Within ML-DFT (r2SCAN), a-Hf$_{0.71}$Ga$_{0.29}$O$_x$ (remark: a learned potential made the glass) is found to have a zero-frequency dielectric constant of 17.
a-Si-W-O-N (cation ratio Si:W = 58:42, N/(N+O) = 0.31) was studied in ML-DFT (r2SCAN) (remark: a learned potential made the glass), where its zero-frequency dielectric constant equals 8.